ML-r2SCAN predicts that Ge7PrPt7Zr6 (No. 146) has an elastic shear modulus of 56 GPa.

ML-r²SCAN+rVV10 gives C10H8F3Pb3OS (P-1) an E_form of -0.47 eV atom⁻¹.

ML-HSE06+SOC gives the Ga0.6875Al0.3125As–In0.375Ga0.625As0.0625P0.9375 heterointerface on a (110) GaAs substrate (remark: this method failed a lab check) a CBO (In0.375Ga0.625As0.0625P0.9375 relative to Al0.3125Ga0.6875As) of -0.09 eV.

ML-r2SCAN gives the (101) facet of alpha-gadolinium sesquisulfide (from the bulk band edges) a valence band maximum below the vacuum level of 5.88 eV.